These notes report only estimates from a machine-learned model of what the named methods would give, not calculations or measurements. Some random noise has been added.

For the binding energy (cost of moving the two defects far apart, all species neutral) for the Te-on-O substitution in the first coordination shell of substitutional Pt on the Sr site in tetragonal SrTiO3, the estimated HSE06 value is 2.6 eV.
Next is the 1NN complex of F on the C sublattice with an extra Cl atom between lattice sites in 3C-SiC, where estimated HSE06 puts the pair binding strength (energy by which the neutral pair lies below its separate neutral constituents) at 5.7 eV.
The table lists the estimated r2SCAN+rVV10 separation energy per unit area (after relaxation, impurity kept on the side that minimizes the energy) for Ir(111) on RuO2(110) (rutile structure) with S at 3/4 monolayer coverage between them (remark: this method has passed no lab check, and failed one on pairs that react) as 0.50 J/m2.
Going by estimated r2SCAN, the dopant segregation energy for Te at a site normally held by Ge at the plane of contact between amorphous Lu2O3 and Ge(001) (remark: an idealized interface; a learned potential made the glass) should be about -0.4 eV.
With estimated HSE06, the pairing energy (isolated neutral defects minus neutral pair, positive if bound) for one Au atom in place of a host Si atom directly beside the Sc-on-Si substitution in Si (Fd-3m) is about 1.7 eV.
